Machine-learning estimates, not calculations

With ML-predicted r²SCAN+rVV10, we obtain for a film of TiIr3 (100) (Pm-3m) on Si3N4 (10-10) (P31c) (remark: this method failed a lab check: work of separation) an ideal work of separation of 3.51 J/m^2. With ML-predicted r²SCAN+rVV10, we obtain for a film of VIr3 (111) (Pm-3m) on ZrCl2 (0001) (R3m) (remark: this method failed a lab check: work of separation) an ideal work of separation of 0.37 J/m^2. With ML-predicted r²SCAN+rVV10, we obtain for I4/mcm Cr5B3(101) on P4/nmm LaOF(100) (remark: this method failed a lab check: work of separation) an ideal work of separation of 1.55 J/m^2. With ML-predicted r²SCAN+rVV10, we obtain for Immm Nb3B4(001) on R-3m Bi4Se3(0001) an ideal work of separation of 2.52 J/m^2.